{"formula": "Cu4BiO4", "sg": "P4/nmm, No. 129", "xc": "ML-r2SCAN", "intrinsic resistivity at 300 K [μΩ cm]": 64}
{"formula": "CuMnCaC", "sg": "P4/nmm, No. 129", "xc": "ML-r2SCAN", "enthalpy of formation [eV atom⁻¹]": -0.02}
{"formula": "amorphous silicon lanthanum titanium oxide (La/(Si+La+Ti) = 0.4, Ti/(Si+La+Ti) = 0.09)", "xc": "ML-r2SCAN", "remark": "a learned potential made the glass", "ΔEf [eV atom⁻¹]": -3.30}
{"formula": "a-ZrO2 covered by Cd3Hf", "xc": "ML-r2SCAN", "remark": "a learned potential made the glass; this method failed a lab check", "effective work function [eV]": 3.72}
{"formula": "HfSi2 contact on GaN (10-10)", "xc": "ML-r²SCAN with HSE06 band edges", "remark": "this method failed a lab check", "n-type SBH [eV]": 0.61}
{"formula": "amorphous Si59Al37Zr4 oxide", "xc": "ML-r²SCAN with HSE06's shift", "remark": "a learned potential made the glass; this method failed a lab check", "estimated band gap energy by the Tauc method [eV]": 5.96}
{"formula": "C20H10O18Sc2", "sg": "P-1", "xc": "ML-HSE06", "estimated E_gap [eV]": 3.77}
{"formula": "ScZrK4", "sg": "P4/mmm, No. 123", "xc": "ML-r2SCAN", "enthalpy of formation [eV atom⁻¹]": 0.18}
{"formula": "C16H14CdO7", "sg": "P-1, No. 2", "xc": "ML-r²SCAN+rVV10", "G [GPa]": 8.5}
{"formula": "amorphous La75Sc12P8Al5 oxide", "xc": "ML-r²SCAN+rVV10", "remark": "a learned potential made the glass", "density (d) [g/cm^3]": 5.72}
{"formula": "Cr4CoAlTi4", "sg": "Pmm2", "case": "(110) surface", "xc": "ML-r2SCAN", "γ_surf [J m-2]": 2.16}
{"formula": "Mn3TaSc2O10(0 1 -1) slab", "sg": "P1, No. 1", "xc": "ML-r2SCAN", "ionization potential (IP) [eV]": 5.62}
{"formula": "Ag (100)/ML α-In2Se3 (tetrahedral In down) junction", "xc": "ML-r²SCAN+rVV10 with HSE06 band edges", "remark": "this method failed a lab check", "n-type SBH [eV]": 0.12}
{"formula": "amorphous HfLaSiON (26.6 at.% Hf, 7.1 at.% La, 3.7 at.% Si, 45 at.% O and 17.5 at.% N)", "xc": "ML-r²SCAN with HSE06's shift", "remark": "a learned potential made the glass; this method failed a lab check", "estimated band gap energy by the Tauc method [eV]": 3.82}
{"formula": "Ag6LaBa2", "sg": "C2/m, No. 12", "xc": "ML-r2SCAN", "G [GPa]": 13.2}
{"formula": "ordered Al0.875Ga0.125NiIO6", "sg": "P42nm, No. 102", "xc": "ML-r²SCAN+U", "hole effective mass [m_0]": 7.8}
{"formula": "NaInF4", "sg": "Pnna, No. 52", "xc": "ML-r²SCAN+rVV10", "enthalpy of formation [eV atom⁻¹]": -2.93}
{"formula": "AuCu contact on α-Ga2O3 (0001)", "xc": "ML-r2SCAN", "interface energy [J m-2]": 1.46}
{"formula": "a-HfO2 covered by Ta3Bi", "xc": "ML-r2SCAN", "remark": "a learned potential made the glass; this method failed a lab check", "effective work function [eV]": 3.99}
{"formula": "amorphous As-Se-Te (26 at.% Se and 6 at.% Te, balance As)", "xc": "ML-r²SCAN+D3", "remark": "a learned potential made the glass", "ΔEf [eV atom⁻¹]": 0.07}
{"formula": "PrCu2O4", "sg": "I41/a", "case": "(001) surface, from the bulk band edges", "xc": "ML-r2SCAN", "remark": "4f levels left out", "ionization potential (IP) [eV]": 4.97}
{"formula": "cubic gadolinia", "case": "O vacancy diffusion, ion charge: -2, path: the easiest", "xc": "ML-r²SCAN on a learned potential's paths", "migration energy [eV]": 0.92}
{"formula": "amorphous Fe-La (38 at.% La, balance Fe)", "xc": "ML-r2SCAN", "remark": "a learned potential made the glass; the modulus is about 15% above a fully relaxed glass's", "tensile modulus [GPa]": 45.3}
{"formula": "Au3Hg2Mg2CaLi7", "sg": "P4/mmm, No. 123", "xc": "ML-r2SCAN", "G [GPa]": 17.7}
{"formula": "scandium trialuminide", "sg": "Pm-3m, No. 221", "xc": "ML-LDA", "estimated E_gap [eV]": 0.00}
{"formula": "Al0.375Ga0.625As0.625P0.375/GaAs, pseudomorphic on In0.3125Al0.6875P(001)", "xc": "ML-HSE06 + spin-orbit coupling", "remark": "this method failed a lab check", "CBM of GaAs relative to Al0.375Ga0.625As0.625P0.375 [eV]": -0.19}
{"formula": "ordered Sr0.75Ca0.25O", "sg": "Pm-3m, No. 221", "xc": "ML-HSE06", "high-frequency relative permittivity": 3.37}
{"formula": "GaPdAu2", "sg": "F-43m, No. 216", "xc": "ML-r2SCAN", "enthalpy of formation [eV atom⁻¹]": -0.23}
{"formula": "Pt4LaI", "sg": "F-43m, No. 216", "xc": "ML-r2SCAN", "estimated E_gap [eV]": 0.00}
{"formula": "TaPt3 contact on Ge (001)", "xc": "ML-r²SCAN with HSE06 band edges", "remark": "this method failed a lab check", "n-type SBH [eV]": 0.59}
{"formula": "AlAs/In0.625Ga0.375As, pseudomorphic on AlAs0.6875P0.3125(001)", "xc": "ML-HSE06 + spin-orbit coupling", "remark": "this method failed a lab check", "CBM of In0.625Ga0.375As relative to AlAs [eV]": -0.51}
{"formula": "PdAuHf2(1 1 0) slab", "sg": "Fm-3m, No. 225", "xc": "ML-r²SCAN+rVV10", "WF [eV]": 4.14}